Machine-learning estimates, not calculations

crystal  space group  system  functional  result
diamond-cubic Ge  Fd-3m  Te on Ge's site next to interstitial Be  ML-HSE06  binding energy (positive if they attract) (between neutral defects) 0.56 eV
β-Si$_{3}$N$_{4}$  P6$_{3}$/m  As$_\text{i}$ diffusion, q=+3  ML-r²SCAN  migration barrier 0.36 eV